Estimates for ideal, clean interfaces

When Im-3m K(100) on P4/nmm LaCuOSe(100) is calculated with estimated r2SCAN+rVV10 (remark: this method failed a lab check: work of separation), the ideal work of separation is 0.6 J/m^2.